Surrogate-model predictions

Calculations on FeNi₃ (111)/TaB₂ (10-11) with estimated r2SCAN+rVV10 yield an interface separation energy of 4.33 J/m².
Calculations on TbAs (100)/ScRh₃ (100) with estimated r2SCAN+rVV10 yield an interface separation energy of 3.04 J/m².
With estimated r2SCAN+rVV10, we obtain for an Al (001) coating on B-terminated YB₂ (0001) (aluminium diboride structure) (remark: this method has passed no lab check, and failed one on pairs that react) a work of interfacial separation per unit area of 4.02 J/m².
Calculations on NbTe₄ (100)/Zr (0001) with estimated r2SCAN+rVV10 yield an interface separation energy of 2.28 J/m².
Calculations on Ni₃Si (100)/FeS₂ (100) with estimated r2SCAN+rVV10 (remark: this method failed a lab check: work of separation) yield an interface separation energy of 2.97 J/m².
Calculations on P-6m2 TaN(11-20) on P63mc GaN(11-20) with estimated r2SCAN+rVV10 (remark: this method failed a lab check: work of separation) yield an interface separation energy of 2.85 J/m².
With estimated r2SCAN+rVV10, we obtain for Fm-3m Cu(100) on Fddd TiGe2(111) an interface separation energy of 2.56 J/m².
Calculations on RhSi (111)/Ge (111) with estimated r2SCAN+rVV10 (remark: this method failed a lab check: work of separation) yield an interface separation energy of 2.77 J/m².
With estimated r2SCAN+rVV10, we obtain for NbSe₂ (0001)/Co₂Al₉ (101) an interface separation energy of 1.58 J/m².
With estimated r2SCAN+rVV10, we obtain for RuP₂ (101)/AgAlO₂ (10-10) an interface separation energy of 1.29 J/m².
With estimated r2SCAN+rVV10, we obtain for Nb₃Si (110)/ferroelectric orthorhombic ZrO₂ (110) (remark: this method failed a lab check: work of separation) an interface separation energy of 2.57 J/m².
Calculations on Y₂C (0001)/hexagonal Co (0001) with estimated r2SCAN+rVV10 yield an interface separation energy of 3.35 J/m².
Calculations on TiAl₃ (101)/ZnF₂ (101) with estimated r2SCAN+rVV10 (remark: this method failed a lab check: work of separation) yield an interface separation energy of 1.92 J/m².
With estimated r2SCAN+rVV10, we obtain for P63/mmc Ru(0001) on P6222 NbSi2(10-11) an interface separation energy of 4.64 J/m².
With estimated r2SCAN+rVV10, we obtain for F-43m Li2AgSb(100) on Fd-3m Ge(100) an interface separation energy of 1.31 J/m².
With estimated r2SCAN+rVV10, we obtain for HfTe₂ (0001)/HgF₂ (111) (remark: this method failed a lab check: work of separation) an interface separation energy of 0.6 J/m².